Learned estimates of DFT results for known or invented materials

We ran ML-HSE06+SOC on InP/AlAs0.8125P0.1875 on Al0.5625Ga0.4375As(001) (remark: this method failed a lab check) and found that its electron barrier from InP into AlAs0.8125P0.1875 is 0.2 eV.
We ran ML-r2SCAN on KNaCo2C8O8 [C2/c] and found that its effective mass of electrons is 13 m₀.
We ran ML-r2SCAN+rVV10 on a (10-10) slab of KRb9Nb3Te3S18 [P63] and found that its surface formation energy is 0.3 J m⁻².
We ran ML-r2SCAN+rVV10 on Cs2SiF8 [C2/m] and found that its effective mass of electrons is 14 m₀.
When tin carbide [C2/m] is calculated with ML-r2SCAN, the estimated energy gap is 0.0 eV.
We ran ML-DD-RSH-CAM on Te vacancy in SiTeS4 [P1] (remark: further charges may be stable) and found that its (+/0) donor level above the valence band is 0.7 eV.
When a (0 1 3) slab of Ta5CN4 [Amm2] is calculated with ML-r2SCAN, the surface formation energy is 3.1 J m⁻².
When V_Tl migration in Eu3TlHgSeI7 [P-1] (ion charge: 1, path: the easiest) is calculated with ML-HSE06 on a learned potential's paths, the migration energy barrier is 0.8 eV.
We ran ML-HSE06+SOC on an indium phosphide/In0.4375Al0.5625As0.5Sb0.5 heterostructure (substrate: In0.625Al0.375As(001)) (remark: this method failed a lab check) and found that its electron barrier from InP into In0.4375Al0.5625As0.5Sb0.5 is 0.6 eV.
When a (21-31) slab of Mn10Ge2Te15Pt3O45 [P-6] (from the bulk band edges) is calculated with ML-r2SCAN+U, the valence band maximum below the vacuum level is 5.2 eV.
We ran ML-r2SCAN+rVV10 on a (3 1 1) slab of V2WRu [Fm-3m] and found that its surface formation energy is 3.7 J m⁻².
We ran ML-r2SCAN+rVV10 on P-3m1 CaO2H2(0001) on Fd-3m YPt2(100) (remark: this method failed a lab check) and found that its work of separation W_sep is 1.4 J m⁻².
When Si0.65625Ge0.34375/Si0.625Ge0.375 on Ge(110) is calculated with ML-HSE06+SOC (remark: this method failed a lab check), the hole barrier from Si0.65625Ge0.34375 into Si0.625Ge0.375 is 0.0 eV.
We ran ML-r2SCAN+rVV10 on amorphous Si42Bi32Hf16N10 at 2.537 g/cm³ (remark: a learned potential made the glass) and found that its energy of formation ΔEf is -0.1 eV per atom.
We ran ML-HSE06 on Sc2GaVO6 [Ibca] and found that its estimated energy gap is 3.2 eV.
When an InAlSb (In content 81.25%)/indium antimonide heterostructure (substrate: InAs0.5Sb0.5(001)) is calculated with ML-HSE06+SOC (remark: this method failed a lab check), the electron barrier from In0.8125Al0.1875Sb into InSb is -0.2 eV.
We ran ML-r2SCAN on HfZr8Os3Pt12 [Pmm2] and found that its formation energy is -1.0 eV per atom.
We ran ML-r2SCAN+rVV10 on BSe [R3m] and found that its effective mass of electrons is 0.4 m₀.
We ran ML-r2SCAN+rVV10 on Ir5I4Br6F5 [P-1] and found that its effective mass of electrons is 2.6 m₀.
When Y9Al3CuSi3As2Se20 [P23] is calculated with ML-r2SCAN, the hole effective mass mp* is 9 m₀.
When the point defect Re_Mo in SrZn2MoN4 [P41212] is calculated with ML-r2SCAN with HSE06 band edges (remark: further charges may be stable), the (+/0) donor level above the valence band is 2.3 eV.
When a-As28Se61S11 is calculated with an ML model of a learned potential, the density is 4.0 g/cm^3.
We ran ML-r2SCAN+U on Pu2FeCoNiO7 [Pba2] and found that its bulk elastic modulus is 166 GPa.
When Ba3Lu2O5S [P21/m] is calculated with ML-HSE06, the estimated energy gap is 3.9 eV.
We ran ML-r2SCAN on La6Y3Mg11Al2Pt [P-1] and found that its shear modulus of elasticity is 23 GPa.
We ran ML-HSE06+SOC on a Hg0.5Cd0.25Mg0.25Se/gallium antimonide heterostructure (substrate: InAs(001)) (remark: this method failed a lab check) and found that its electron barrier from Hg0.5Cd0.25Mg0.25Se into GaSb is 0.9 eV.
We ran an ML model of the study of adsorption in HSE06+D4 (starting from r2SCAN's structures) on a (1 1 0) slab of TiNi2Zn [I-42d] and found that its adsorption energy ΔE_N calculated with HSE06+D4 is -1.5 eV.
When Y12Mg2Ru3C [P4/m] is calculated with ML-r2SCAN, the estimated energy gap is 0.0 eV.
We ran ML-r2SCAN+rVV10 on aluminum (111) deposited on dinickel silicide (100) (remark: this method failed a lab check) and found that its work of separation W_sep is 3.2 J m⁻².
We ran ML-r2SCAN on Ti with Li in solid solution (500 K) and found that its free energy change per solute atom on segregation from the bulk to grain boundaries is -0.2 eV.
When the neutral point defect V_Pt in SrPtAl2 [Cmcm] (platinum chemical potential at its upper limit) is calculated with ML-r2SCAN, the energy of formation is 3.7 eV.
When copper (111) deposited on magnesium fluoride (100) is calculated with ML-r2SCAN+rVV10 with HSE06 band edges, the Schottky barrier Φn is 2.8 eV.